* LaCr$_2$C$_2$ in Fddd, #70: ML-DFT (r2SCAN) interband ε2 (0.75 eV) 35.4
* NbW$_2$Mo in Immm, #71: ML-DFT (r2SCAN) interband ε2 (0.75 eV) 31.2
* Ti$_2$MoGa$_2$ in P4/mbm, #127: ML-DFT (r2SCAN) interband ε2 (0.75 eV) 35.0
* Fe$_2$Pd$_9$O in P4/mmm, #123: ML-DFT (r2SCAN) interband ε2 (0.75 eV) 61
* Sr$_2$Pt$_4$SnAs$_3$ in P$\bar{4}$m2, #115: ML-DFT (r2SCAN) interband ε2 (0.75 eV) 32.2
* Ca3Pd9GeB2 in P-3m1: ML-DFT (r2SCAN) interband ε2 (0.75 eV) 40.4
* Hf$_2$IrAl$_8$ in P4/mmm, #123: ML-DFT (r2SCAN) interband ε2 (0.75 eV) 39.3
* Ag$_5$Zn$_4$ in I4/mmm, #139: ML-DFT (r2SCAN) interband ε2 (0.75 eV) 24.0
* Sb5Te in Imm2: ML-r2SCAN+rVV10 interband ε2 (0.75 eV) 95
* LaMg$_2$P$_2$ in I4/mmm, #139: ML-DFT (r2SCAN) interband ε2 (0.75 eV) 6.5
* Zr$_2$V$_3$Ni in R$\bar{3}$m, #166: ML-DFT (r2SCAN) interband ε2 (0.75 eV) 71
* Sc$_4$SiCSb in Cmcm, #63: ML-DFT (r2SCAN) interband ε2 (0.75 eV) 18.1
* Nb6MnSb in Pm-3: ML-DFT (r2SCAN) interband ε2 (0.75 eV) 76
* BaCuTe$_2$N$_4$ in I$\bar{4}$2m, #121: ML-DFT (r2SCAN) interband ε2 (0.75 eV) 10.3
* La2Ni2Sn3 in Cmcm: ML-DFT (r2SCAN) interband ε2 (0.75 eV) 31.7
* La$_2$Au$_3$Al in Fmmm, #69: ML-DFT (r2SCAN) interband ε2 (0.75 eV) 54
* SrNi$_5$Co$_2$ in R$\bar{3}$, #148: ML-DFT (r2SCAN) interband ε2 (0.75 eV) 48.8
* Te$_3$Au$_2$Ge$_7$ in Cmmm, #65: ML-DFT (r2SCAN) interband ε2 (0.75 eV) 58
* ScPt$_2$SnMn in P2$_1$/m, #11: ML-DFT (r2SCAN) interband ε2 (0.75 eV) 38.1
* Sc$_2$Mg$_3$Cd in Cmmm, #65: ML-DFT (r2SCAN) interband ε2 (0.75 eV) 37.3
* Hf$_4$PdGa$_3$ in Pmm2, #25: ML-DFT (r2SCAN) interband ε2 (0.75 eV) 47.6
* La$_8$ZnAl$_2$ in Immm, #71: ML-DFT (r2SCAN) interband ε2 (0.75 eV) 63
* Co$_7$ZnSi$_2$ in I4/mmm, #139: ML-DFT (r2SCAN) interband ε2 (0.75 eV) 52
* La$_2$MgIn in Fm$\bar{3}$m, #225: ML-DFT (r2SCAN) interband ε2 (0.75 eV) 31.8
* HfPd$_5$Pt$_6$ in P2/m, #10: ML-DFT (r2SCAN) interband ε2 (0.75 eV) 81
* Sc$_2$PdPtGa$_4$ in Amm2, #38: ML-DFT (r2SCAN) interband ε2 (0.75 eV) 27.0
* AgLi$_6$In in Amm2, #38: ML-DFT (r2SCAN) interband ε2 (0.75 eV) 53
* Pd$_2$TaIn in P4/mmm, #123: ML-DFT (r2SCAN) interband ε2 (0.75 eV) 36.0
* Sr$_3$IrSn$_3$ in P6$_3$/mmc, #194: ML-DFT (r2SCAN) interband ε2 (0.75 eV) 20.8
* Hf$_{13}$Ta$_3$ in Amm2, #38: ML-DFT (r2SCAN) interband ε2 (0.75 eV) 57
* AlIr$_4$B in P6/mmm, #191: ML-DFT (r2SCAN) interband ε2 (0.75 eV) 58
* Ca5Pd6Zr in Immm: ML-DFT (r2SCAN) interband ε2 (0.75 eV) 59